Estimated by a model fitted to DFT

## hexagonal AuSn(10$\bar{1}$0) with a cubic FeRh(100) overlayer
ML-predicted r2SCAN+rVV10 results
ideal work of separation (W$_{sep}$): 2.65 J m-2

## orthorhombic Gd$_{3}$NbO$_{7}$(100) with a bcc K(110) overlayer
ML-predicted r2SCAN+rVV10 results
remark: this method failed a lab check: work of separation
ideal work of separation (W$_{sep}$): 1.47 J m-2

## monoclinic Co$_{2}$Al$_{9}$(101) with a hexagonal Dy(10$\bar{1}$1) overlayer
ML-predicted r2SCAN+rVV10 results
ideal work of separation (W$_{sep}$): 2.93 J m-2

## Fm-3m PtIn2(110) on P21/m Pt6Si5(001)
ML-predicted r2SCAN+rVV10 results
ideal work of separation (W$_{sep}$): 2.44 J m-2

## Nb(110) on TiSi-ended Ti5Si3(10−11) (Mn5Si3 structure)
ML-predicted r2SCAN+rVV10 results
remark: this method has passed no lab check, and failed one on pairs that react
separation work: 3.67 J m-2

## R-3m Bi2Te3(0001) on F-43m BN(111)A
ML-predicted r2SCAN+rVV10 results
ideal work of separation (W$_{sep}$): 0.34 J m-2

## monoclinic NbTe$_{2}$(20$\bar{1}$) with a η′-Cu$_{6}$Sn$_{5}$(100) overlayer
ML-predicted r2SCAN+rVV10 results
ideal work of separation (W$_{sep}$): 0.73 J m-2

## tetragonal Ti$_{2}$N(110) with a B20 PdGa(111) overlayer
ML-predicted r2SCAN+rVV10 results
ideal work of separation (W$_{sep}$): 4.23 J m-2

## hexagonal CuS(0001) with a tetragonal CuAl$_{2}$(110) overlayer
ML-predicted r2SCAN+rVV10 results
ideal work of separation (W$_{sep}$): 1.68 J m-2

## hexagonal WB$_{2}$(0001) with a D0a TaNi$_{3}$(001) overlayer
ML-predicted r2SCAN+rVV10 results
ideal work of separation (W$_{sep}$): 5.4 J m-2

## cubic NaCl(100) with a hexagonal Ta$_{2}$AlC(0001) overlayer
ML-predicted r2SCAN+rVV10 results
remark: this method failed a lab check: work of separation
ideal work of separation (W$_{sep}$): 0.45 J m-2

## hexagonal MoC(10$\bar{1}$0) with a trigonal Ti$_{2}$O(01$\bar{1}$1) overlayer
ML-predicted r2SCAN+rVV10 results
ideal work of separation (W$_{sep}$): 5.29 J m-2

## Ni(111) on La2SiO5(100) (X1 oxyorthosilicate structure)
ML-predicted r2SCAN+rVV10 results
remark: this method failed a lab check: a work of adhesion's change between two substrates
separation work: 1.22 J m-2

## cubic PbS(100) with a β′-NbRu(111) overlayer
ML-predicted r2SCAN+rVV10 results
remark: this method failed a lab check: work of separation
ideal work of separation (W$_{sep}$): 2.37 J m-2

## L12 HfIr$_{3}$(111) with a cubic Ca(100) overlayer
ML-predicted r2SCAN+rVV10 results
ideal work of separation (W$_{sep}$): 2.5 J m-2

## hcp Os(0001) with a hexagonal La(0001) overlayer
ML-predicted r2SCAN+rVV10 results
ideal work of separation (W$_{sep}$): 3.74 J m-2

## Ni(111) on a Ti-terminated Ti$_{2}$SC(0001) substrate
ML-predicted r2SCAN+rVV10 results
remark: this method has passed no lab check, and failed one on pairs that react
separation work: 5.15 J m-2

## monoclinic TaSe$_{3}$(001) with a fcc Pt(110) overlayer
ML-predicted r2SCAN+rVV10 results
ideal work of separation (W$_{sep}$): 2.05 J m-2

## tetragonal TaO$_{2}$(101) with a tetragonal V$_{3}$B$_{2}$(100) overlayer
ML-predicted r2SCAN+rVV10 results
ideal work of separation (W$_{sep}$): 3.5 J m-2

## Pbcn Rh2O3(100) on Pna21 CdP2(100)
ML-predicted r2SCAN+rVV10 results
ideal work of separation (W$_{sep}$): 1.82 J m-2

## tetragonal Sr$_{3}$SiO$_{5}$(101) with a wurtzite CuI(10$\bar{1}$0) overlayer
ML-predicted r2SCAN+rVV10 results
ideal work of separation (W$_{sep}$): 0.75 J m-2

## rhombohedral Al$_{2}$O$_{3}$(0001) with a tetragonal TaO$_{2}$(101) overlayer
ML-predicted r2SCAN+rVV10 results
remark: this method failed a lab check: work of separation
ideal work of separation (W$_{sep}$): 1.6 J m-2

## orthorhombic K$_{2}$PtS$_{2}$(001) with a hexagonal Ti(0001) overlayer
ML-predicted r2SCAN+rVV10 results
remark: this method failed a lab check: work of separation
ideal work of separation (W$_{sep}$): 0.39 J m-2

## monoclinic Ir$_{4}$Si$_{5}$(100) with a cubic RuAl(111) overlayer
ML-predicted r2SCAN+rVV10 results
ideal work of separation (W$_{sep}$): 4.74 J m-2

## trigonal CuScS$_{2}$(11$\bar{2}$0) with a δ-Ni$_{2}$Si(100) overlayer
ML-predicted r2SCAN+rVV10 results
remark: this method failed a lab check: work of separation
ideal work of separation (W$_{sep}$): 1.67 J m-2

## cubic V$_{3}$Sn(110) with a cubic Nb$_{3}$Al$_{2}$C(110) overlayer
ML-predicted r2SCAN+rVV10 results
ideal work of separation (W$_{sep}$): 5.17 J m-2

## hexagonal MoN(10$\bar{1}$0) with a Heusler Co$_{2}$FeGa(100) overlayer
ML-predicted r2SCAN+rVV10 results
ideal work of separation (W$_{sep}$): 4.04 J m-2

## orthorhombic perovskite NaMgF$_{3}$(101) with an α-CdP$_{2}$(100) overlayer
ML-predicted r2SCAN+rVV10 results
ideal work of separation (W$_{sep}$): 0.53 J m-2

## rhombohedral RbErS$_{2}$(10$\bar{1}$4) with a D0a TaNi$_{3}$(010) overlayer
ML-predicted r2SCAN+rVV10 results
remark: this method failed a lab check: work of separation
ideal work of separation (W$_{sep}$): 1.86 J m-2

## orthorhombic SrN$_{6}$(011) with a monoclinic Ni$_{3}$Sn$_{4}$(001) overlayer
ML-predicted r2SCAN+rVV10 results
remark: this method failed a lab check: work of separation
ideal work of separation (W$_{sep}$): 0.58 J m-2

## P63/mmc Pt2B(10-10) on Fm-3m Ca(111)
ML-predicted r2SCAN+rVV10 results
ideal work of separation (W$_{sep}$): 3.22 J m-2

## C15 LuIr$_{2}$(100) with a tetragonal HfH$_{2}$(101) overlayer
ML-predicted r2SCAN+rVV10 results
ideal work of separation (W$_{sep}$): 2.99 J m-2